Estimates, from a fitted model

# ML-estimated bulk modulus [GPa]; ML-estimated modulus of elasticity [gigapascals]; ML-estimated thermal conductivity [W m⁻¹ K⁻¹]; ML-estimated volume per atom [Å³]
Rb₂Sr₂YbF₉: 43.4, 60, 1.46, 17.99
Ti₀.₉₈La₀.₀₂O₂: 193, 233, 5.4, 10.87
Li₂IrO₄: 78, 109, 4.07, 10.10
InN₂: 165, 212, 28.6, 11.79
SrZnGe₂O₆: 97, 125, 2.82, 12.78
CuClF: 28.4, 40.3, 2.24, 16.46
YbAl: 52, 79, 20.7, 24.2
Ti₂Co₀.₉₇Ni₀.₀₃: 139, 129, 8.5, 14.51
Ti2AlC0.69N0.31: 150, 280, 29.6, 13.58
KCd₉Pt₂: 65, 67, 31.1, 22.1
PRh₂Si₂: 183, 220, 17.8, 14.15
Ti₀.₉₉La₀.₀₁O₂: 200, 250, 6.1, 10.78
Ba0.92Ni4Sb9Sn3: 78, 108, 13.4, 23.4
Ca₂ZnSbN: 62, 94, 2.56, 21.5
I4/mcm SiN: 109, 223, 66, 11.88
Ce2SC: 93, 124, 4.80, 21.4
TmNi₄S: 148, 170, 16.9, 13.68
Sb₂CdO₄: 43.9, 47.8, 1.82, 16.43
LiAgO: 61, 59, 2.94, 13.66
CuP: 99, 117, 18.0, 15.09
HoO₂: 178, 195, 5.2, 12.44
cubic Cs₀.₆K₂.₄Sb (Fm-3m, no. 225): 15.6, 18.9, 0.61, 39.1
Co₀.₀₉₅Cu₀.₀₀₅Bi₂Se₃: 37.9, 45.9, 0.77, 28.0
V₂Pr₃.₈Nd₀.₂O₁₁: 105, 120, 2.20, 14.62